1. niobium dioxyfluoride (space group Cc, monoclinic): ML-r²SCAN predicted band gap 2.9 eV
2. CdLi2SiTe2S2 (space group Cmmm, orthorhombic): ML-r²SCAN (remark: without LO-TO splitting) ω_max(Γ) 519 cm⁻¹